At the ML-r2SCAN meta-GGA level, the (111) surface plane of Ti₂Nb in Fd3̄m shows an E_surf of 2.23 J m-2.
At the ML-r2SCAN meta-GGA level, the (100) surface of C10H16O5 in P-1 shows an E_surf of 0.07 J m-2.
According to ML-r2SCAN meta-GGA, the (010) surface plane of MoO₃ (molybdic anhydride) in Pnma has an E_surf of 0.20 J m-2.
According to ML-r2SCAN meta-GGA, the (111) surface of Ca2Pd6Al in Fm-3m has an E_surf of 1.24 J m-2.
According to ML-r2SCAN+rVV10, the (213) surface of PbHfO4 in I41/a has an E_surf of 1.38 J m-2.
According to ML-r2SCAN meta-GGA, the (101̄2) surface plane of Ga₂MoPt₃ in P3̄m1 has an E_surf of 1.39 J m-2.
At the ML-r2SCAN meta-GGA level, the (011) surface plane of MgB₃N₃Se in P1̄ shows an E_surf of 0.94 J m-2.
At the ML-r2SCAN meta-GGA level, the (101̄3) surface plane of ThGa₆Te₈ in P3̄m1 shows an E_surf of 0.29 J m-2.
At the ML-r2SCAN meta-GGA level, the (110) surface plane of V₃Zn₂Pb₂AgO₁₂ in I4₁/acd shows an E_surf of 0.69 J m-2.
At the ML-r2SCAN+rVV10 level, the (010) surface of BaSrLuSbO6 in Pc shows an E_surf of 1.54 J m-2.
At the ML-r2SCAN meta-GGA level, the (112) surface plane of BaCaF₄ in I4₁/a shows an E_surf of 0.47 J m-2.
According to ML-r2SCAN+rVV10, the (001) surface of MgMnS4 in P2/m has an E_surf of 0.19 J m-2.